Machine-learning estimates, not calculations

ML-HSE06 predicts that Hf on O's site next to In on Hf's site in monoclinic HfO2 has a complex binding energy, Hf_O(+6) + In_Hf(-1) → Hf_O–In_Hf(+5) of 2.11 eV.
estimated HSE06 predicts that a Fe_i interstitial beside C at an O site in rutile SnO2 has a binding energy in the neutral charge state of 2.29 eV.
ML-estimated HSE06 gives the 1NN complex of Sn on the Zn sublattice with substitutional Be on the Zn site in wurtzite ZnO a pair binding energy (Be_Zn(0) + Sn_Zn(+1) → Be_Zn–Sn_Zn(+1)) of 0.18 eV.
ML-predicted HSE06 predicts that the Co interstitial with the Y-on-Al substitution as its nearest neighbour in α-Al2O3 has an energy released by the reaction Y_Al(0) + Co_i(0) → Y_Al–Co_i(0) of 0.48 eV.
ML-predicted HSE06 gives Al at a site normally held by Hf paired with the Mg-on-Hf substitution at nearest-neighbour distance in zircon-type HfSiO4 a complex binding energy, Al_Hf(-1) + Mg_Hf(-2) → Al_Hf–Mg_Hf(-3) of -0.54 eV.
ML-estimated HSE06 predicts that one Sr atom in place of a host Ga atom adjacent to Y occupying one Ga site in InGaZnO4 (P2/m) (an ordered alloy) has a pair binding energy for a Fermi level at the valence band's top of 0.11 eV.
estimated HSE06 gives the vacancy adjacent to vanadium in an interstitial position in diamond cubic Si (Fd-3m) a complex binding energy for EF = Ev + Eg/2 (positive means attraction) of 2.65 eV.
ML-predicted HSE06 predicts that Ta occupying one Si site and a vacancy left by a missing Si atom on neighbouring sites in β-Si3N4 (P63/m) has a binding energy of the neutral pair of 4.58 eV.
surrogate HSE06 gives the Na interstitial directly beside Y substituting for Si in alpha-quartz SiO2 (P3221) a binding energy of the complex formed via Y_Si(+1) + Na_i(+1) → Y_Si–Na_i(+2) of 0.02 eV.
surrogate HSE06 predicts that C on Si's site next to Cl on O's site in ZrSiO4 (I41/amd) has an energy gain upon C_Si(+1) + Cl_O(+2) → C_Si–Cl_O(+3) of 0.96 eV.
ML-estimated HSE06 gives the Lu_In-N_O pair in bixbyite In2O3 a binding energy at E_F = the conduction band's bottom of -0.31 eV.
ML-HSE06 gives the nearest-neighbour configuration of substitutional P on the Sn site and Na on the Sn sublattice in alpha-SnO a complex binding energy, Na_Sn(-1) + P_Sn(+1) → Na_Sn–P_Sn(0) of 0.58 eV.